These calculated values have been blurred a little, so none is exact

crystal & symmetry & case & functional & donor ionization energy (0/+1) [eV] \\
\hline
β-N4Si3 & P63/m & C-B pair (CSi–BSi) & approximate hybrid DFT (HSE06) & 4.92 \\